Estimated by a model fitted to DFT

At the ML-estimated r²SCAN+rVV10 level, a fcc Rh(111)/tetragonal ZnCN<sub>2</sub>(110) stack (remark: this method failed a lab check: work of separation) shows a work of separation of 1.15 J/m². At the ML-estimated r²SCAN+rVV10 level, a tetragonal TiAl(110)/MAX-phase Ti<sub>2</sub>AlN(10-10) stack shows a work of separation of 2.28 J/m². At the ML-estimated r²SCAN+rVV10 level, a cubic Ir<sub>3</sub>Ge<sub>7</sub>(100)/tetragonal Bi<sub>2</sub>OS<sub>2</sub>(001) stack (remark: this method failed a lab check: work of separation) shows a work of separation of 0.63 J/m². According to ML-estimated r²SCAN+rVV10, a hexagonal Ti(10-11)/tetragonal La<sub>2</sub>O<sub>2</sub>Te(101) stack (remark: this method failed a lab check: work of separation) has a work of separation of 1.42 J/m². According to ML-estimated r²SCAN+rVV10, P4/nmm LaOCl(001) on C2/c NdB3O6(10-1) has a work of separation of 0.39 J/m². At the ML-estimated r²SCAN+rVV10 level, Fm-3m Xe(110) on Fm-3m SrSe(100) shows a work of separation of 0.14 J/m². At the ML-estimated r²SCAN+rVV10 level, a cubic Sc<sub>3</sub>InN(110)/hexagonal NaO(10-10) stack (remark: this method failed a lab check: work of separation) shows a work of separation of 5.12 J/m². At the ML-estimated r²SCAN+rVV10 level, an orthorhombic MgB<sub>7</sub>(011)/orthorhombic RuSb<sub>2</sub>(010) stack shows a work of separation of 1.95 J/m². At the ML-estimated r²SCAN+rVV10 level, a cubic MgSe<sub>2</sub>(100)/rutile CoF<sub>2</sub>(100) stack shows a work of separation of 1.04 J/m². At the ML-estimated r²SCAN+rVV10 level, a hexagonal Mg(10-11)/rock-salt KH(100) stack (remark: this method failed a lab check: work of separation) shows a work of separation of 0.41 J/m². At the ML-estimated r²SCAN+rVV10 level, a cubic LuNiSb(110)/TiO<sub>2</sub>(110) [P4<sub>2</sub>/mnm] stack shows a work of separation of 1.74 J/m². According to ML-estimated r²SCAN+rVV10, a cubic Cu<sub>3</sub>NbS<sub>4</sub>(110)/monoclinic ZrSe<sub>3</sub>(001) stack has a work of separation of 0.52 J/m². According to ML-estimated r²SCAN+rVV10, a hexagonal Sm(0001)/monoclinic TaSb<sub>2</sub>(20-1) stack has a work of separation of 2.38 J/m². According to ML-estimated r²SCAN+rVV10, a Ca(111)/HfGeO<sub>4</sub>(001) stack (remark: this method failed a lab check: a work of adhesion's change between two substrates) has a work of separation of 3.19 J/m². At the ML-estimated r²SCAN+rVV10 level, a rutile RuO<sub>2</sub>(101)/tetragonal AgAlSe<sub>2</sub>(101) stack (remark: this method failed a lab check: work of separation) shows a work of separation of 1.19 J/m². At the ML-estimated r²SCAN+rVV10 level, a hexagonal Cd(0001)/cubic SrO(100) stack (remark: this method failed a lab check: work of separation) shows a work of separation of 0.65 J/m².